# A fitted model's guesses for known or invented materials (not first-principles results)

| compound | symmetry | theory | remark | result |
|---|---|---|---|---|
| Sr8LaY7Te24Au8 | P21/c | ML-r2SCAN+rVV10 | without LO-TO splitting | ω_max(Γ) 190 cm⁻¹ |
| HfAsN3 | C2/c | ML-r2SCAN | - | low-frequency dielectric constant 20 |
| B₄Bi₄O₁₅SSi₂ | P1̄, No. 2 | ML-r2SCAN+D4 | without LO-TO splitting | ω_max(Γ) 1316 cm⁻¹ |
| Ca2SiO4 | P-1 | ML-r2SCAN | - | effective mass of a hole (m*_h) 7 m_e |